A fitted model's guesses:

With ML-HSE06, we obtain for the (10-1) surface of Ba2VO(PO4)2 (Cc) (from the bulk band edges) an electron affinity of 3.11 eV.
Calculations on Zr30Tl5CBi18 (R-3m) with ML-r²SCAN yield a density of 10.0 g/cm³.